Approximate values: calculated results with some random noise added.

The predicted segregation energy at the deepest site for Ti in W at 800 K, using approximate r²SCAN, is 0.0 eV.
For the segregation energy at the deepest site for Pd in Ir at 500 K, the approximate r²SCAN value is about -0.69 eV.
The approximate r²SCAN value of the segregation energy at the deepest site for Os in Ag at 450 K is -0.2 eV.
Evaluating the segregation energy at the deepest site for Au dissolved in Ni at 400 K with approximate r²SCAN gives -0.98 eV.
Note on Li in Rh at 900 K: segregation energy at the deepest site with approximate r²SCAN is about -0.28 eV.
Note on Ta in Ir at 650 K: segregation energy at the deepest site with approximate r²SCAN is about -0.41 eV.
The predicted segregation energy at the deepest site for Os dissolved in Ta at 700 K, using approximate r²SCAN, is about 0.10 eV.
Entry for Be dissolved in Al at 700 K: approximate r²SCAN segregation energy at the deepest site = about -0.38 eV.
The short answer is that the approximate r²SCAN segregation energy at the deepest site for Ir dissolved in Pt at 450 K is -0.2 eV.
Using approximate r²SCAN, we find that the segregation energy at the deepest site for Ag dissolved in Ni at 700 K is -0.97 eV.
Approximate r²SCAN | C dissolved in Co at 750 K | segregation energy at the deepest site | -1.0 eV
The segregation energy at the deepest site that approximate r²SCAN assigns to Sn dissolved in Ta at 400 K is about -0.2 eV.
